Machine-learning estimates for known or invented materials (not simulated directly):

Q: What does ML-r²SCAN+rVV10 shifted to the HSE06 gap give for trigonal KNaSBr6 (#149)?
A: The ideal PCE at 0.5 μm absorber thickness (direct transitions only) is 7.2 %.

Q: What does ML-r²SCAN+rVV10 with HSE06 band edges give for CuBSe2 (101) covered by Ba3SnO (100) (remark: this method failed a lab check)?
A: The p-type barrier height is 1.05 eV.

Task: estimate the ML-r²SCAN + SOC result for triclinic C6H8Br2HgO2 (#2).
Answer: electronic band gap at the r2SCAN+SOC level 2.83 eV

Task: estimate the ML-r²SCAN+rVV10 shifted to the HSE06 gap result for Li2BaPbBr6 (C2/m).
Answer: coefficient of direct absorption for 589 nm light 0.0 per μm